Surrogate-model predictions

| Compound | Space group | System | Theory | Result |
|---|---|---|---|---|
| monoclinic gallium sesquioxide | - | H_i–Li_i | estimated HSE | binding energy Eb (energy cost of separating the pair) for (H_i-Li_i)^{+2} formed from H_i^{+1} + Li_i^{+1} -0.23 eV |
| GaAs (gallium monoarsenide) | - | B_Ga–Mo_Ga | ML-predicted HSE | binding energy Eb (energy cost of separating the pair) for (B_Ga-Mo_Ga)^{+1} formed from B_Ga^{0} + Mo_Ga^{+1} 0.05 eV |
| α-aluminum(III) oxide | - | Be_i–F_i | surrogate HSE | binding energy Eb (energy cost of separating the pair) for (Be_i-F_i)^{+3} formed from Be_i^{+2} + F_i^{+1} -0.32 eV |
| monoclinic ZrO2 | P21/c | Te on O's site next to interstitial H | ML-estimated HSE | binding energy Eb (energy cost of separating the pair) for (Te_O-H_i)^{-1} formed from Te_O^{0} + H_i^{-1} 0.47 eV |
| HfZrO4 | Pc | C on Hf's site next to Sb on Hf's site, an ordered alloy | estimated HSE | binding energy Eb (energy cost of separating the pair) for (C_Hf-Sb_Hf)^{+2} formed from C_Hf^{+1} + Sb_Hf^{+1} 0.42 eV |
| rutile germanium(IV) oxide | - | Mn_Ge–V_O | ML-predicted HSE | binding energy Eb (energy cost of separating the pair) for Fermi level in the middle of the gap 0.91 eV |
| Ge (germanium) | - | Al_Ge–Na_i | estimated HSE | binding energy Eb (energy cost of separating the pair) for Fermi level in the middle of the gap 0.38 eV |
| 4H-carborundum | - | Sc_Si–O_i | ML-predicted HSE | binding energy Eb (energy cost of separating the pair) for (Sc_Si-O_i)^{0} formed from Sc_Si^{0} + O_i^{0} 1.33 eV |